Surrogate-model predictions

Task: estimate the estimated r2SCAN result for Ta_i carrying total charge +2 in Al2O3 (θ-phase).
Answer: diffusion barrier 1.42 eV

Task: estimate the surrogate r2SCAN result for Mn(i), q = 0 in Sc2O3 (bixbyite).
Answer: energy barrier for diffusion (excluding formation) 0.74 eV